About these data: all values are estimated by a machine-learned model of the named method and are neither calculated nor measured. Some random noise has been added.

With exchange and correlation described by surrogate r2SCAN, the minimum segregation energy (interface minus semiconductor interior, at the most favourable site) for one As atom in place of a host Ge atom at the Ge(111) face beneath a layer of Pt (remark: an idealized interface) is -0.91 eV.
With the surrogate HSE06 functional, the binding energy (neutral pair relative to its separate neutral parts, positive if bound) for one Sc atom in an interstitial position in the first coordination shell of an interstitial C atom in zinc-blende GaP works out to 2.7 eV.
Evaluating the neutral complex binding energy for a defect pair in GaP with the Be_Ga substitutional defect next to the V_P defect with surrogate HSE06 gives about 2.7 eV.
For a pair of adjacent defects in zinc-blende CdTe comprising substitutional Sr on the Cd site and one Au atom in an interstitial position, we find the surrogate HSE06 binding energy (neutral pair relative to its separate neutral parts, positive if bound) to be 0.4 eV.
The short answer is that the surrogate HSE06 total binding energy (neutral cluster relative to all its separate neutral parts, positive if bound) for a vacancy decorated with three Si and one S on adjacent substitutional sites in germanium is 1.72 eV.
In the surrogate HSE06 description of monolayer MoSe2 containing the Cu-on-Mo substitution and the Sn-on-Mo substitution as nearest neighbours, the pair binding energy (energy of the isolated neutral defects minus that of the neutral pair) is about 1.2 eV.
In surrogate HSE06, the defect-pair binding energy associated with SnO2 (P42/mnm) with a single O vacancy sitting right next to substitutional Fe on the Sn site (remark: all defects neutral) is about 2.14 eV.
Modelling the Sc_i defect at an interface site in the Ti2AlC/Ge(001) stack (remark: an idealized interface) with surrogate r2SCAN, one finds that the segregation energy is -1.94 eV.
